| formula | functional | work of adhesion W_adh for rigid separation [J m-2] |
|---|---|---|
| monolayer PbI₂ contacted by Ir(100) | ML-r²SCAN+rVV10 | 1.65 |
| monolayer Bi2Se3 on Nb(110) | ML-r²SCAN+rVV10 | 5.31 |
| monolayer α-In₂Se₃ (octahedral In down) contacted by NbC(100) | ML-r²SCAN+rVV10 | 0.87 |
| monolayer BiOCl contacted by Ti₃C₂Cl₂ | ML-r²SCAN+rVV10 | 0.21 |
| monolayer GeS contacted by TaS₂ | ML-r²SCAN+rVV10 | 0.37 |
| monolayer antimonene on Pt(111) | ML-r²SCAN+rVV10 | 2.00 |
| monolayer MoTe2 on PdTe2 | ML-r²SCAN+rVV10 | 0.31 |
| monolayer SnS₂ contacted by Co(0001) | ML-r²SCAN+rVV10 | 3.56 |
| monolayer MoTe₂ contacted by graphite | ML-r²SCAN+rVV10 | 0.33 |
| monolayer BiOI on Y(0001) | ML-r²SCAN+rVV10 | 1.30 |
| monolayer SnS on AuAl2(111) | ML-r²SCAN+rVV10 | 1.16 |
| monolayer antimonene on TaN(100) | ML-r²SCAN+rVV10 | 2.28 |